Task: estimate the ML-hybrid DFT (HSE06) result for Cs3V3Te2O16 in Cm.
Answer: estimated band-gap energy 3.7 eV

Task: estimate the ML-DD-r2SCANH with spin-orbit coupling result for HoAgS2 in P43212 (remark: 4f levels left out).
Answer: estimated band-gap energy 2.9 eV

Q: What does ML-hybrid DFT (HSE06) give for FeZr(SO4)3 in Cc?
A: The estimated band-gap energy is 3.4 eV.

Task: estimate the ML-hybrid DFT (HSE06) result for Sr2LaY2BiO8 in P-3m1.
Answer: estimated band-gap energy 3.4 eV

Task: estimate the ML-hybrid DFT (HSE06) result for H22C13N2O3 in P21/m.
Answer: estimated band-gap energy 4.8 eV

Task: estimate the ML-DD-r2SCANH with spin-orbit coupling result for YCrF6 in R-3.
Answer: estimated band-gap energy 8.9 eV

Task: estimate the ML-hybrid DFT (HSE06) result for BaNaBr3 in Fmm2.
Answer: estimated band-gap energy 5.5 eV

Task: estimate the ML-hybrid DFT (HSE06) result for Na4MgSi2Te6 in C2.
Answer: estimated band-gap energy 2.7 eV

Q: What does ML-hybrid DFT (HSE06) give for LiSrYSe3 in C2/m?
A: The estimated band-gap energy is 2.2 eV.

Task: estimate the ML-hybrid DFT (HSE06) result for K2CaYTe5Au3 in P2/c.
Answer: estimated band-gap energy 1.3 eV

Q: What does ML-hybrid DFT (HSE06) give for CaSr3Zn4Sn19 in R3m?
A: The estimated band-gap energy is 0.0 eV.

Q: What does ML-hybrid DFT (HSE06) give for Na7Ba6Cu3MgGe4Si2S24 in P2?
A: The estimated band-gap energy is 3.0 eV.

Q: What does ML-hybrid DFT (HSE06) give for YGaBi2 in P4/mmm?
A: The estimated band-gap energy is 0.0 eV.

Task: estimate the ML-HSE06+D3 result for NaAlMg2S4 in P21.
Answer: estimated band-gap energy 4.6 eV

Q: What does ML-hybrid DFT (HSE06) give for Na2CdS2 in P3m1?
A: The estimated band-gap energy is 2.3 eV.

Q: What does ML-hybrid DFT (HSE06) give for Mg2O(CN2) in P63/mmc?
A: The estimated band-gap energy is 5.1 eV.

Task: estimate the ML-hybrid DFT (HSE06) result for Fr4KAg3F12 in I4/mmm.
Answer: estimated band-gap energy 0.8 eV

Task: estimate the ML-hybrid DFT (HSE06) result for Ca4HfTi2O10 in P21.
Answer: estimated band-gap energy 4.4 eV

Q: What does ML-hybrid DFT (HSE06) give for Mg6GaBi3 in Pbam?
A: The estimated band-gap energy is 0.0 eV.

Task: estimate the ML-hybrid DFT (HSE06) result for Pb2TiF8 in C2/m.
Answer: estimated band-gap energy 4.7 eV

Q: What does ML-GW (G₀W₀@r2SCAN) give for Ta2Se9 in P-1?
A: The estimated band-gap energy is 1.5 eV.

Q: What does ML-hybrid DFT (HSE06) give for CoNb2O6 in Pc?
A: The estimated band-gap energy is 3.4 eV.

Task: estimate the ML-hybrid DFT (HSE06) result for MnSbS2Cl in Pnma.
Answer: estimated band-gap energy 2.5 eV

Q: What does ML-hybrid DFT (HSE06) give for Mg4Si10O23F2 in C2?
A: The estimated band-gap energy is 6.8 eV.

Q: What does ML-DD-r2SCANH with spin-orbit coupling give for SrAg2ScF8 in P-1?
A: The estimated band-gap energy is 2.1 eV.

Q: What does ML-hybrid DFT (HSE06) give for Ba2AsH in R-3m?
A: The estimated band-gap energy is 1.7 eV.

Q: What does ML-hybrid DFT (HSE06) give for Mg4Co2ZrO8 in I4/mmm?
A: The estimated band-gap energy is 3.6 eV.

Task: estimate the ML-hybrid DFT (HSE06) result for ZnSn7TeSe7O28 in P21.
Answer: estimated band-gap energy 3.6 eV

Task: estimate the ML-hybrid DFT (HSE06) result for Tm2CO in C2/c (remark: 4f levels left out).
Answer: estimated band-gap energy 0.2 eV

Q: What does ML-hybrid DFT (HSE06) give for SrPd4P6 in C2/c?
A: The estimated band-gap energy is 0.4 eV.

Q: What does ML-hybrid DFT (HSE06) give for CaSi3Ag2Bi2Te10 in I-42m?
A: The estimated band-gap energy is 1.2 eV.

Q: What does ML-hybrid DFT (HSE06) give for Rb4NiFe2SnO8 in P1?
A: The estimated band-gap energy is 3.6 eV.